crystal; symmetry; system; theory; remark; result
melt-quenched amorphous SiYLaScOx (Si:Y:La:Sc = 73:11:10:6); -; -; ML-hybrid DFT (HSE06); a learned potential made the glass; predicted band gap (tail states included) 5.9 eV
Al2 As2 Sr1; R-3m, rhombohedral; (01-12) slab, from the bulk band edges; ML-hybrid DFT (HSE06); -; ionization potential (IP) 3.0 eV
monolayer GaTe on Ca2N; -; -; ML-r²SCAN+rVV10; -; unrelaxed separation energy per unit area 1.5 J/m²
In2 K3 O6 Sc1; C2/m, monoclinic; -; ML-DFT (r2SCAN); -; hole mass 4 mₑ
Cd8Te7Se; F-43m; N on Te's site; ML-hybrid DFT (HSE06); further charges may be stable; (0/1−) CTL above the VBM 0.1 eV
Ge1 Ru1 Ti1; I4/mmm, tetragonal; -; ML-DFT (r2SCAN); -; predicted bandgap energy 0.0 eV
Co6 F14 Pb1; R-3, rhombohedral; -; ML-hybrid DFT (HSE06); -; high-frequency dielectric constant 2.6
amorphous Se0.38Ge0.33S0.14Sb0.11Si0.04; -; -; ML-r²SCAN+D3; a learned potential made the glass; E_form -0.2 eV per atom